Machine-learning estimates, not calculations

cubic Sc2O3 (space group Ia-3), complex of N replacing an O atom and a K interstitial; ML-HSE06 (remark: shallow levels aren't counted); location of ε(+5/+3) above the valence band edge 1.16 eV
cassiterite (SnO2), complex of Li on the Sn site and Mg substituting for Sn; surrogate HSE06 (remark: shallow levels aren't counted); -1/-2 level, VBM-referenced 1.66 eV
zinc-blende InP (space group F-43m), nearest-neighbour configuration of the Cd-on-In substitution and substitutional Ti on the In site; estimated HSE06 (remark: shallow levels aren't counted); energy of the 0/-1 transition above the valence band top 1.33 eV
Hf0.5Zr0.5O2 in hafnia's polar orthorhombic form, with Hf and Zr in alternate (001) planes, Re_Hf-F_i pair; estimated HSE06; association energy for Re_Hf(-4) + F_i(-1) → Re_Hf–F_i(-5) -0.13 eV
monoclinic HfO2, Hf vacancy adjacent to Re on the Hf sublattice; surrogate HSE06; binding energy (positive if they attract) (Re_Hf(+2) + v_Hf(0) → Re_Hf–v_Hf(+2)) 0.88 eV
A-type La2O3, first-neighbour pair formed by an empty O lattice site and Ga occupying one La site; ML-HSE06; association energy for Ga_La(-2) + v_O(+1) → Ga_La–v_O(-1) 0.91 eV
wurtzite ZnO, Be atom occupying a Zn site paired with a H interstitial; ML-estimated HSE06; E_B (neutral) 0.42 eV
2H-WS2, Nb_W substitutional defect and Br at a site normally held by S side by side; surrogate HSE06; binding energy (positive if they attract) (Br_S(+1) + Nb_W(-1) → Br_S–Nb_W(0)) 0.63 eV